Machine-learning estimates, not calculations

When R-3m Y2C(0001) on an I4_1/amd TiO2(101) substrate is calculated with ML-estimated r²SCAN+rVV10 (remark: this method failed a lab check: work of separation), the work of separation is 2.7 J/m². When P63/mmc Co(10-10) on Pm-3n V3Sb(100) is calculated with ML-estimated r²SCAN+rVV10, the work of separation is 3.9 J/m². When Pm-3m VTc(100) on a Pm-3n V3Sb(100) substrate is calculated with ML-estimated r²SCAN+rVV10, the work of separation is 5.1 J/m². When Fddd TiSi2(001) on a Pm-3m TiIr3(111) substrate is calculated with ML-estimated r²SCAN+rVV10, the work of separation is 5.3 J/m². We ran ML-estimated r²SCAN+rVV10 on Fm-3m NiO(100) on a Fm-3m LiI(110) substrate and found that its work of separation is 0.4 J/m². We ran ML-estimated r²SCAN+rVV10 on N-terminated Ta2N(11−21) with a Pt3Sn(111) overlayer (remark: this method has passed no lab check, and failed one on pairs that react) and found that its work of separation is 2.3 J/m². We ran ML-estimated r²SCAN+rVV10 on P6_3/mmc PdTe(10-10) on an I4/mmm Bi2O2Te(103) substrate (remark: this method failed a lab check: work of separation) and found that its work of separation is 0.4 J/m². When P-6m2 MoP(10-10) on an I4_1/amd LuVO4(110) substrate is calculated with ML-estimated r²SCAN+rVV10 (remark: this method failed a lab check: work of separation), the work of separation is 0.6 J/m². We ran ML-estimated r²SCAN+rVV10 on Pmmn TaNi3(001) on an I4/mcm Co2B(110) substrate and found that its work of separation is 4.6 J/m². When P6_3/mmc Os(0001) on a P-3m1 CaCd2Sb2(01-11) substrate is calculated with ML-estimated r²SCAN+rVV10 (remark: this method failed a lab check: work of separation), the work of separation is 2.3 J/m². When I-42m Zr3GeO8(001) on an I4/mmm Sr4As2O(001) substrate is calculated with ML-estimated r²SCAN+rVV10, the work of separation is 1.1 J/m². We ran ML-estimated r²SCAN+rVV10 on Pmn21 WTe2(001) on Fd-3m Ge(111) (remark: this method failed a lab check: work of separation) and found that its work of separation is 0.5 J/m². When Cmcm V2B3(010) on C2/m CuAl(11-2) is calculated with ML-estimated r²SCAN+rVV10, the work of separation is 3.9 J/m². We ran ML-estimated r²SCAN+rVV10 on Fd-3m LuIr2(100) on Fd-3m Y2Ti2O7(100) (remark: this method failed a lab check: work of separation) and found that its work of separation is 2.6 J/m². We ran ML-estimated r²SCAN+rVV10 on I4/mmm Y2BiO2(001) on a P4_2/nmc HfO2(001) substrate (remark: this method failed a lab check: work of separation) and found that its work of separation is 1.8 J/m². When C2/m Sr2Ru3O10(10-1) on an Ibam SiS2(010) substrate is calculated with ML-estimated r²SCAN+rVV10 (remark: this method failed a lab check: work of separation), the work of separation is 0.5 J/m². We ran ML-estimated r²SCAN+rVV10 on Cmcm HfSi2(010) on a R-3m Bi2Te3(0001) substrate (remark: this method failed a lab check: work of separation) and found that its work of separation is 1.3 J/m². We ran ML-estimated r²SCAN+rVV10 on P6_3/mmc Ti(10-11) on an I4_1md TaAs(101) substrate and found that its work of separation is 4.3 J/m². When I4/mmm SrGa4(101) on an Im-3m Cr(110) substrate is calculated with ML-estimated r²SCAN+rVV10, the work of separation is 2.8 J/m². When P63/mmc TaS2(0001) on Imma BaAg2(011) is calculated with ML-estimated r²SCAN+rVV10, the work of separation is 1.6 J/m². When P63/mmc Ru(0001) on R-3m KTbS2(10-11) is calculated with ML-estimated r²SCAN+rVV10 (remark: this method failed a lab check: work of separation), the work of separation is 1.4 J/m². We ran ML-estimated r²SCAN+rVV10 on Fm-3m LaMg3(100) on a Pm-3m TiIr3(100) substrate and found that its work of separation is 3.8 J/m². We ran ML-estimated r²SCAN+rVV10 on Pn-3m SiC2N4(100) on Fm-3m PbS(100) and found that its work of separation is 0.5 J/m². When P-6m2 TaN(11-20) on a P4_2/mnm SnO2(100) substrate is calculated with ML-estimated r²SCAN+rVV10 (remark: this method failed a lab check: work of separation), the work of separation is 3.2 J/m². We ran ML-estimated r²SCAN+rVV10 on P6_3/mmc Sm(0001) on a Pnma Cr3C(001) substrate and found that its work of separation is 3.7 J/m². We ran ML-estimated r²SCAN+rVV10 on I4/m Ti4O5(001) on a P3_221 SiO2(10-11) substrate (remark: this method failed a lab check: work of separation) and found that its work of separation is 2.5 J/m². When I4/mcm Cr5B3(001) on a Pm-3m BaSnO3(110) substrate is calculated with ML-estimated r²SCAN+rVV10 (remark: this method failed a lab check: work of separation), the work of separation is 3.4 J/m². We ran ML-estimated r²SCAN+rVV10 on I4_1md TaP(101) on an I4/m Zr5Te4(110) substrate and found that its work of separation is 1.5 J/m². When P63/mmc Ti2InN(0001) on C2/c GdNbO4(110) is calculated with ML-estimated r²SCAN+rVV10 (remark: this method failed a lab check: work of separation), the work of separation is 2.2 J/m². We ran ML-estimated r²SCAN+rVV10 on P6/mmm TiB2(0001) on a Fd-3m LuRh2(110) substrate and found that its work of separation is 5.3 J/m². We ran ML-estimated r²SCAN+rVV10 on Fm-3m Pd(110) on a Pnnm Pd2B(110) substrate and found that its work of separation is 3.3 J/m². We ran ML-estimated r²SCAN+rVV10 on Immm V3B4(001) on a Fm-3m CaO(100) substrate (remark: this method failed a lab check: work of separation) and found that its work of separation is 0.8 J/m².